Surrogate-model predictions

crystal & method & remark & work of interfacial separation [J/m^2] \\
\hline
Pm$\bar{3}$m PdCu$_3$(110)/R$\bar{3}$m CsICl$_2$(10$\bar{1}$1) junction & ML-r2SCAN+rVV10 & this method failed a lab check: work of separation & 1.6 \\
P63/mmc Ta3AlC2(0001) on P42/mnm RuO2(101) & ML-r2SCAN+rVV10 & - & 5.1 \\
P4$_2$/mmc PtS(101)/Fm$\bar{3}$m LiCl(100) junction & ML-r2SCAN+rVV10 & - & 0.6 \\
P6$_3$/mmc Cr$_2$AlC(0001)/R$\bar{3}$c Ga$_2$O$_3$(0001) junction & ML-r2SCAN+rVV10 & this method failed a lab check: work of separation & 3 \\
P6$_3$/mmc Nb$_2$GaC(0001)/P3$_1$21 GeO$_2$(10$\bar{1}$0) junction & ML-r2SCAN+rVV10 & this method failed a lab check: work of separation & 3.8 \\
Fm-3m Pd(100) on I4/mcm Ir3Si(101) & ML-r2SCAN+rVV10 & - & 4.2 \\
P6$_3$/mmc Ti(0001)/P4$_1$2$_1$2 TeO$_2$(110) junction & ML-r2SCAN+rVV10 & this method failed a lab check: work of separation & 6.1 \\
P$\bar{6}$m2 GaSe(0001)/P2$_1$3 FeSi(100) junction & ML-r2SCAN+rVV10 & - & 0.8 \\
P42/mnm IrO2(101) on I4/mmm WSi2(110) & ML-r2SCAN+rVV10 & - & 3.5 \\
Pm$\bar{3}$m VIr$_3$(110)/P$\bar{3}$1m BaSb$_2$O$_6$(10$\bar{1}$1) junction & ML-r2SCAN+rVV10 & this method failed a lab check: work of separation & 2.5 \\
Pm-3m ScRh3(110) on R-3m Ba3P2O8(0001) & ML-r2SCAN+rVV10 & this method failed a lab check: work of separation & 0.8 \\
P2$_1$ HfZrO$_4$(001) [ferroelectric hafnia (100)]/Pca2$_1$ HfO$_2$(110) junction & ML-r2SCAN+rVV10 & - & 2.4 \\